compound & symmetry & system & functional & remark & result \\
\hline
junction between GaAs0.9375P0.0625 and Zn0.125Mg0.875S0.0625Se0.9375 on a (001) GaAs substrate & - & - & ML-HSE06 + SOC & this method failed a lab check & ΔE_v (first layer relative to the second layer) 1.66 eV \\
Zr7Ti8AgMo8W56 & Pmm2 & - & ML-PBEsol & - & room-temperature resistivity 9.6 μΩ cm \\
Ca4ZrN4 & P-1 & substitutional Co on the Zr site & ML-r2SCAN with HSE06 band edges & further charges may be stable & transition level ε(1+/0) measured from the VBM 1.08 eV \\
Pu2Cl8F & P-1 & (01-1)-oriented surface & ML-r2SCAN+rVV10 & - & IP 7.81 eV \\
junction between La0.5Bi0.5Al0.5Sc0.5O3 and KTa0.75Sb0.25O3 on a (001) BaHf0.75Ge0.25O3 substrate & - & - & an ML model of a dielectric-dependent hybrid + SOC & this method failed a lab check & ΔE_v (first layer relative to the second layer) 0.65 eV \\
MgHgZn2S4 & I-42m & substitutional Li on the Hg site & ML-r2SCAN with HSE06 band edges & further charges may be stable & transition level ε(0/1-) measured from the VBM 0.36 eV \\
film of tetragonal Hf2Si(001) on cubic GaAs(110) & - & - & ML-r2SCAN+rVV10 & this method failed a lab check & interfacial work of separation 2.76 J m-2 \\
Cr(110) deposited on Pb-terminated PbTiO3(100) (tetragonal perovskite structure) & - & - & ML-r2SCAN+rVV10 & this method failed a lab check & interfacial work of separation 1.25 J m-2 \\
BaAg2SnSeS3 & P1 & substitutional N on the Se site, under the most favorable growth conditions for the defect & ML-r2SCAN+rVV10 with HSE06 band edges & further charges may be stable & ΔH_f (E_F = E_VBM + E_g/2) 2.99 eV \\
cubic SrTiO3(100)/hexagonal MoTe2(0001), coincidence cell 2 & - & - & ML-r2SCAN+rVV10 with HSE06 band edges & - & ΔE_v (film relative to the substrate) -1.55 eV \\
SiCaOxNy glass (Si:Ca = 98:2, O:N = 50:50) & - & - & ML-r2SCAN with HSE06's shift & a learned potential made the glass; this method failed a lab check & estimated band gap energy by the Tauc method 5.10 eV \\
Er4ZrAs2Se2S & P-3m1 & - & ML-r2SCAN+rVV10 & - & bulk modulus K 98 GPa \\
Ca2CuZn3Ga4 & P-4m2 & - & ML-r2SCAN & - & intraband plasma frequency 6.27 eV \\
Ca2ZnSe3 & P-3m1 & (01-12)-oriented surface & ML-r2SCAN+rVV10 & - & IP 5.01 eV \\
monolayer TiS3 on Sn(101) & - & - & ML-r2SCAN+rVV10 & - & work of separation without relaxation 0.43 J m-2 \\
W with Pt in solid solution (650 K) & - & - & ML-r2SCAN & - & free energy change per solute atom on segregation from the bulk to grain boundaries -1.74 eV \\
YAl3N4 & Pmn21 & Al on N's site & ML-r2SCAN with HSE06 band edges & further charges may be stable & transition level ε(0/1-) measured from the VBM 2.94 eV \\
In5Cu4Mo2O17 & Cm & - & ML-PBEsol+U & without LO-TO splitting & maximum zone-center phonon frequency (no LO-TO splitting) 786 cm-1 \\
K dissolved in Co (hcp) at 900 K & - & - & ML-r2SCAN & - & free energy change per solute atom on segregation from the bulk to grain boundaries -1.71 eV \\
RbSbTe2 & R-3 & - & ML-HSE06 & - & E_f -0.56 eV per atom \\
CeCoCr2O8 & Cm & (010)-oriented surface, from the bulk band edges & ML-r2SCAN+U & - & IP 5.83 eV \\
Ag2AlBSe4 & I-4 & evaluated at temperature T = 300 K & ML-r2SCAN & - & isotope-pure lattice thermal conductivity (LTC) 0.69 W/(m K) \\
MgSbO2Br & C2 & - & ML-r2SCAN+rVV10, averaged at 300 K & - & direction-averaged hole mass 1.79 m0 \\
ScCrTe3 & Pnma & substitutional Zr on the Sc site, under the most favorable growth conditions for the defect & ML-r2SCAN+rVV10 with HSE06 band edges & further charges may be stable & ΔH_f (E_F = E_VBM + E_g/2) 0.40 eV \\